Machine-learning estimates, not calculations

surrogate r2SCAN+rVV10 gives hexagonal SrPd5(11-21) on cubic LuPd(110) an ideal work of separation (W_sep) of 3.23 J m⁻².
surrogate r2SCAN+rVV10 gives monoclinic TaAs2(20-1) on orthorhombic PdGe(111) an ideal work of separation (W_sep) of 1.96 J m⁻².
surrogate r2SCAN+rVV10 predicts that tetragonal Hf3Si2(110) on tetragonal CuAl2(211) has an ideal work of separation (W_sep) of 3.69 J m⁻².
surrogate r2SCAN+rVV10 predicts that Fd-3m LiGa(111) on I4/mmm Ca4P2O(001) (remark: this method failed a lab check: work of separation) has an ideal work of separation (W_sep) of 0.9 J m⁻².
surrogate r2SCAN+rVV10 predicts that I41/amd Sn(100) on Fm-3m Pt(110) has an ideal work of separation (W_sep) of 3.7 J m⁻².
surrogate r2SCAN+rVV10 predicts that Cmcm ScSi(001) on Fm-3m CaS(100) (remark: this method failed a lab check: work of separation) has an ideal work of separation (W_sep) of 0.66 J m⁻².
surrogate r2SCAN+rVV10 predicts that I4/mmm Pr2O2Te(101) on Pm-3m CsCl(110) has an ideal work of separation (W_sep) of 0.42 J m⁻².
surrogate r2SCAN+rVV10 predicts that D0a Cu3Al(001) on cubic ScPt(110) has an ideal work of separation (W_sep) of 2.66 J m⁻².
surrogate r2SCAN+rVV10 gives cubic Y2Ti2O7(110) on cubic NaBr(110) an ideal work of separation (W_sep) of 0.48 J m⁻².
surrogate r2SCAN+rVV10 gives Fm-3m Yb(111) on Fm-3m HfN(100) an ideal work of separation (W_sep) of 1.64 J m⁻².
surrogate r2SCAN+rVV10 gives rhombohedral Ba3Nb2O8(0001) on orthorhombic InGaN2(100) [wurtzite (11-20)] an ideal work of separation (W_sep) of 0.77 J m⁻².
surrogate r2SCAN+rVV10 gives hexagonal NbSi2(0001) on monoclinic Pt3Si(11-1) an ideal work of separation (W_sep) of 3.94 J m⁻².
surrogate r2SCAN+rVV10 gives Pt3Sn(111) bonded to TiN(110) (rock salt structure) (remark: this method has passed no lab check, and failed one on pairs that react) a separation work of 3.19 J m⁻².
surrogate r2SCAN+rVV10 predicts that Pm-3m TbZn(110) on I-42d CuAlTe2(110) (remark: this method failed a lab check: work of separation) has an ideal work of separation (W_sep) of 1.52 J m⁻².
surrogate r2SCAN+rVV10 predicts that cubic Ge(111) on β-Li3Sb(111) has an ideal work of separation (W_sep) of 1.08 J m⁻².
surrogate r2SCAN+rVV10 gives face-centered cubic Pt(111) on cubic TiW(100) [bcc (100)] an ideal work of separation (W_sep) of 5.75 J m⁻².
surrogate r2SCAN+rVV10 predicts that orthorhombic ScGe2(001) on trigonal BaMg2Sb2(10-11) (remark: this method failed a lab check: work of separation) has an ideal work of separation (W_sep) of 0.93 J m⁻².
surrogate r2SCAN+rVV10 gives hexagonal PdTe(10-11) on α-Al(110) an ideal work of separation (W_sep) of 2.28 J m⁻².
surrogate r2SCAN+rVV10 gives hexagonal MnBi(10-10) on β-Co(100) an ideal work of separation (W_sep) of 2.6 J m⁻².
surrogate r2SCAN+rVV10 gives Cu(111) bonded to LaInO3(100) (orthorhombic perovskite structure) (remark: this method failed a lab check: a work of adhesion's change between two substrates) a separation work of 1.27 J m⁻².
surrogate r2SCAN+rVV10 predicts that chalcopyrite MgGeP2(001) on cubic IrP3(100) has an ideal work of separation (W_sep) of 2.12 J m⁻².
surrogate r2SCAN+rVV10 predicts that tetragonal TiAl(001) on cubic NaF(100) (remark: this method failed a lab check: work of separation) has an ideal work of separation (W_sep) of 0.39 J m⁻².
surrogate r2SCAN+rVV10 predicts that tetragonal TiSb2(101) on tetragonal WSi2(101) has an ideal work of separation (W_sep) of 1.96 J m⁻².
surrogate r2SCAN+rVV10 predicts that cubic K2O(110) on rhombohedral KLaS2(10-14) has an ideal work of separation (W_sep) of 0.91 J m⁻².